## Y$_{2}$NbO$_{4}$(AsO$_{4}$) [I$\bar{4}$m2, #119], at 300 K
ML-r2SCAN meta-GGA results
isotopically pure lattice thermal conductivity: 8.0 W/(m K)

## CoIn2GeO6 [R3], at 300 K
ML-r2SCAN+U results
isotopically pure lattice thermal conductivity: 9.8 W/(m K)

## AcOF [P4/nmm, #129], at 300 K
ML-r2SCAN meta-GGA results
isotopically pure lattice thermal conductivity: 7.2 W/(m K)

## Te$_{4}$Zn$_{7}$Ge$_{6}$Sb$_{10}$ [R3c, #161], temperature: 300
ML-r2SCAN meta-GGA results
mean lattice thermal conductivity with one isotope of each element at 300 K by the Boltzmann equation in r2SCAN: 5.3 W/(m K)

## Ca$_{2}$Mg$_{4}$Hg$_{3}$Te$_{6}$S$_{3}$ [P2/c, #13], temperature: 300
ML-r2SCAN+rVV10 results
mean lattice thermal conductivity with one isotope of each element at 300 K by the Boltzmann equation in r2SCAN: 0.54 W/(m K)

## Sr$_{3}$Hf$_{2}$O$_{7}$ [Ccce, #68], at 300 K
ML-r2SCAN meta-GGA results
isotopically pure lattice thermal conductivity: 2.53 W/(m K)

## HgInPSe [R3m], at 300 K
ML-r2SCAN+rVV10 results
isotopically pure lattice thermal conductivity: 1.76 W/(m K)

## Cr2Bi2SeS5 [Pnma]
ML-r2SCAN+rVV10 results
mean lattice thermal conductivity with one isotope of each element at 300 K by the Boltzmann equation in r2SCAN: 3.4 W/(m K)

## La$_{2}$O$_{3}$ [R$\bar{3}$c, #167], at 300 K
ML-r2SCAN meta-GGA results
isotopically pure lattice thermal conductivity: 5.7 W/(m K)

## AlPS$_{4}$ [P2$_{1}$/m, #11], at 300 K
ML-r2SCAN meta-GGA results
isotopically pure lattice thermal conductivity: 5.0 W/(m K)

## BiSiSe$_{3}$ [Cm, #8], temperature: 300
ML-r2SCAN+rVV10 results
mean lattice thermal conductivity with one isotope of each element at 300 K by the Boltzmann equation in r2SCAN: 1.78 W/(m K)

## Li$_{3}$TaNb$_{2}$O$_{6}$ [P$\bar{6}$m2, #187], temperature: 300
ML-r2SCAN meta-GGA results
mean lattice thermal conductivity with one isotope of each element at 300 K by the Boltzmann equation in r2SCAN: 17.5 W/(m K)

## Al$_{4}$SnO$_{8}$ [P$\bar{1}$, #2]
ML-r2SCAN+rVV10 results
mean lattice thermal conductivity with one isotope of each element at 300 K by the Boltzmann equation in r2SCAN: 19.9 W/(m K)

## La2OSe2 [Immm]
ML-r2SCAN+rVV10 results
mean lattice thermal conductivity with one isotope of each element at 300 K by the Boltzmann equation in r2SCAN: 4.1 W/(m K)

## Y6(B3O9)(BO3)3 [Pmn21], temperature: 300
ML-r2SCAN meta-GGA results
mean lattice thermal conductivity with one isotope of each element at 300 K by the Boltzmann equation in r2SCAN: 5.1 W/(m K)

## ZnBe3Se4 [P3m1], at 300 K
ML-r2SCAN+rVV10 results
isotopically pure lattice thermal conductivity: 32.0 W/(m K)

## LaNiInRuO$_{6}$ [P2$_{1}$, #4], at 300 K
ML-r2SCAN+U results
isotopically pure lattice thermal conductivity: 4.6 W/(m K)

## Cs$_{2}$NaAs$_{3}$O$_{9}$ [P2$_{1}$/c, #14]
ML-r2SCAN meta-GGA results
mean lattice thermal conductivity with one isotope of each element at 300 K by the Boltzmann equation in r2SCAN: 0.56 W/(m K)

## Hg$_{3}$W$_{4}$Mo$_{2}$Se$_{12}$ [C2/m, #12], temperature: 300
ML-r2SCAN+rVV10 results
mean lattice thermal conductivity with one isotope of each element at 300 K by the Boltzmann equation in r2SCAN: 7.3 W/(m K)

## Zn$_{4}$TeSe$_{2}$S [P$\bar{4}$m2, #115]
ML-r2SCAN+rVV10 results
mean lattice thermal conductivity with one isotope of each element at 300 K by the Boltzmann equation in r2SCAN: 12.2 W/(m K)

## InTaO$_{4}$ [I4$_{1}$md, #109], at 300 K
ML-r2SCAN meta-GGA results
isotopically pure lattice thermal conductivity: 10.0 W/(m K)

## Li6CaFe3PbF18 [P-1], at 300 K
ML-r2SCAN+U results
isotopically pure lattice thermal conductivity: 1.42 W/(m K)

## SnSi [F-43m]
ML-r2SCAN meta-GGA results
mean lattice thermal conductivity with one isotope of each element at 300 K by the Boltzmann equation in r2SCAN: 101 W/(m K)

## CdZn$_{15}$Si$_{8}$O$_{40}$ [P1, #1], at 300 K
ML-r2SCAN meta-GGA results
isotopically pure lattice thermal conductivity: 2.95 W/(m K)